1. Sr2InRhO5 (space group Cmc21): ML-r²SCAN shifted to the HSE06 gap real part of the complex refractive index at 589 nm 2.23
2. Fe<sub>12</sub>V<sub>14</sub>MnHf<sub>7</sub> (space group Im-3m, #229): ML-DFT-r2SCAN imaginary part of the dielectric constant due to interband transitions at 3 eV 20.5
3. GaCuTeSe (space group Cc, #9), absolute temperature 300 K: ML-DFT-r2SCAN thermal diffusivity due to phonons 5.3 mm²/s
4. Ga<sub>18</sub>In<sub>17</sub>YAs<sub>36</sub> (space group P-4m2, #115): ML-r²SCAN+rVV10 E-modulus 85 GPa